Surrogate-model predictions

[estimated HSE06] HfZrO4 [Pc], In occupying one Hf site and substitutional Ti on the Hf site side by side, an ordered alloy: binding energy with pair and constituents neutral = 0.21 eV
[ML-predicted HSE06] rutile GeO2, vacant germanium site paired with a carbon atom at an interstitial site: Fermi-level-dependent binding energy at the valence band's top = 3.52 eV
[ML-HSE06] baddeleyite-type HfO2, first-neighbour pair formed by the F_O substitutional defect and a single I atom replacing O (remark: shallow levels aren't counted): transition level for +8/+6 relative to the VBM = 0.13 eV
[estimated HSE06] cubic BAs, Cd_B substitutional defect with substitutional As on the B site as its nearest neighbour (remark: shallow levels aren't counted): energy of the 0/-1 transition above the valence band top = 1.64 eV